## AlAs₁₋ₓSbₓ (x = 0.4375)–Al₀.₅Ga₀.₅As₀.₇₅Sb₀.₂₅ heterointerface grown on GaSb(001)
ML-HSE06 + SOC results
remark: this method failed a lab check
electron barrier from the first layer into the second: -0.20 eV

## InₓGa₁₋ₓAs (x = 0.0625)–InₓAl₁₋ₓP (x = 0.9375) heterointerface grown on GaAs(110)
ML-HSE06 + SOC results
remark: this method failed a lab check
electron barrier from the first layer into the second: 0.03 eV

## Si–ZnS₁₋ₓTeₓ (x = 0.6875) heterointerface grown on AlAs₀.₃₇₅Sb₀.₆₂₅(110)
ML-HSE06 + SOC results
remark: this method failed a lab check
electron barrier from the first layer into the second: 0.86 eV

## In0.3125Ga0.6875Sb/In0.75Al0.25Sb on InAs0.9375Sb0.0625(001)
ML-HSE06 + SOC results
remark: this method failed a lab check
electron barrier from the first layer into the second: 0.26 eV